A fitted model's guesses for possibly hypothetical materials

β-Al<sub>0.5</sub>In<sub>0.25</sub>Ga<sub>1.25</sub>O<sub>3</sub>–β-(Al<sub>x</sub>Ga<sub>1−x</sub>)<sub>2</sub>O<sub>3</sub> (x = 0.375) heterointerface, strained to β-Al<sub>1.25</sub>In<sub>0.25</sub>Ga<sub>0.5</sub>O<sub>3</sub> (001) by an ML model of a dielectric-dependent hybrid + SOC (remark: this method failed a lab check) -> hole barrier from the first layer into the second 0.1 eV
K<sub>x</sub>Ag<sub>1−x</sub>NbO<sub>3</sub> (x = 0.5)–CaHfO<sub>3</sub> heterointerface, strained to PbZr<sub>0.5</sub>Ge<sub>0.5</sub>O<sub>3</sub> (001) by an ML model of a dielectric-dependent hybrid + SOC (remark: this method failed a lab check) -> hole barrier from the first layer into the second 0.8 eV
KNbO<sub>3</sub>–BaZrO<sub>3</sub> heterointerface, strained to KNbO<sub>3</sub> (001) by an ML model of a dielectric-dependent hybrid + SOC (remark: this method failed a lab check) -> hole barrier from the first layer into the second 0.3 eV
β-Al<sub>x</sub>In<sub>1−x</sub>GaO<sub>3</sub> (x = 0.5)–β-Al<sub>1.25</sub>In<sub>0.5</sub>Ga<sub>0.25</sub>O<sub>3</sub> heterointerface, strained to β-AlGaO<sub>3</sub> (−201) by an ML model of a dielectric-dependent hybrid + SOC (remark: this method failed a lab check) -> hole barrier from the first layer into the second 0.3 eV
β-Al<sub>1.25</sub>In<sub>0.25</sub>Ga<sub>0.5</sub>O<sub>3</sub>–β-(Al<sub>x</sub>Ga<sub>1−x</sub>)<sub>2</sub>O<sub>3</sub> (x = 0.375) heterointerface, strained to β-Al<sub>0.25</sub>In<sub>0.5</sub>Ga<sub>1.25</sub>O<sub>3</sub> (010) by an ML model of a dielectric-dependent hybrid + SOC (remark: this method failed a lab check) -> hole barrier from the first layer into the second -0.2 eV
SrHf0.5Ti0.5O3/BaSn0.5Ge0.5O3 on SrTiO3(001) by an ML model of a dielectric-dependent hybrid + SOC (remark: this method failed a lab check) -> hole barrier from the first layer into the second 0.0 eV
PbHf<sub>x</sub>Ge<sub>1−x</sub>O<sub>3</sub> (x = 0.75)–Ba<sub>0.5</sub>Pb<sub>0.5</sub>Sn<sub>0.5</sub>Ti<sub>0.5</sub>O<sub>3</sub> heterointerface, strained to LaYO<sub>3</sub> (001) by an ML model of a dielectric-dependent hybrid + SOC (remark: this method failed a lab check) -> hole barrier from the first layer into the second 0.3 eV
La<sub>x</sub>Bi<sub>1−x</sub>LuO<sub>3</sub> (x = 0.5)–Sr<sub>0.5</sub>Pb<sub>0.5</sub>Hf<sub>0.5</sub>Ti<sub>0.5</sub>O<sub>3</sub> heterointerface, strained to YInO<sub>3</sub> (001) by an ML model of a dielectric-dependent hybrid + SOC (remark: this method failed a lab check) -> hole barrier from the first layer into the second 0.2 eV
β-(In<sub>x</sub>Ga<sub>1−x</sub>)<sub>2</sub>O<sub>3</sub> (x = 0.125)–β-(Al<sub>x</sub>Ga<sub>1−x</sub>)<sub>2</sub>O<sub>3</sub> (x = 0.375) heterointerface, strained to β-AlIn<sub>0.25</sub>Ga<sub>0.75</sub>O<sub>3</sub> (−201) by an ML model of a dielectric-dependent hybrid + SOC (remark: this method failed a lab check) -> hole barrier from the first layer into the second 0.3 eV
β-Al<sub>0.25</sub>In<sub>0.25</sub>Ga<sub>1.5</sub>O<sub>3</sub>–β-AlIn<sub>x</sub>Ga<sub>1−x</sub>O<sub>3</sub> (x = 0.25) heterointerface, strained to β-In<sub>0.25</sub>Ga<sub>1.75</sub>O<sub>3</sub> (−201) by an ML model of a dielectric-dependent hybrid + SOC (remark: this method failed a lab check) -> hole barrier from the first layer into the second 0.2 eV
KNb<sub>x</sub>Sb<sub>1−x</sub>O<sub>3</sub> (x = 0.75)–KTaO<sub>3</sub> heterointerface, strained to Ba<sub>0.5</sub>Ca<sub>0.5</sub>HfO<sub>3</sub> (001) by an ML model of a dielectric-dependent hybrid + SOC (remark: this method failed a lab check) -> hole barrier from the first layer into the second 0.0 eV
β-Al<sub>1.25</sub>In<sub>0.25</sub>Ga<sub>0.5</sub>O<sub>3</sub>–β-AlIn<sub>x</sub>Ga<sub>1−x</sub>O<sub>3</sub> (x = 0.5) heterointerface, strained to β-Ga<sub>2</sub>O<sub>3</sub> (001) by an ML model of a dielectric-dependent hybrid + SOC (remark: this method failed a lab check) -> hole barrier from the first layer into the second -0.3 eV
CaSnO<sub>3</sub>–YScO<sub>3</sub> heterointerface, strained to KTaO<sub>3</sub> (001) by an ML model of a dielectric-dependent hybrid + SOC (remark: this method failed a lab check) -> hole barrier from the first layer into the second -0.9 eV
CaZr<sub>x</sub>Sn<sub>1−x</sub>O<sub>3</sub> (x = 0.25)–KTa<sub>x</sub>Nb<sub>1−x</sub>O<sub>3</sub> (x = 0.5) heterointerface, strained to LaScO<sub>3</sub> (001) by an ML model of a dielectric-dependent hybrid + SOC (remark: this method failed a lab check) -> hole barrier from the first layer into the second -0.7 eV
SrHfO<sub>3</sub>–KSbO<sub>3</sub> heterointerface, strained to NdScO<sub>3</sub> (001) by an ML model of a dielectric-dependent hybrid + SOC (remark: this method failed a lab check) -> hole barrier from the first layer into the second -0.1 eV
Ca<sub>x</sub>Pb<sub>1−x</sub>SnO<sub>3</sub> (x = 0.5)–YScO<sub>3</sub> heterointerface, strained to SrSn<sub>0.5</sub>Ti<sub>0.5</sub>O<sub>3</sub> (001) by an ML model of a dielectric-dependent hybrid + SOC (remark: this method failed a lab check) -> hole barrier from the first layer into the second 0.7 eV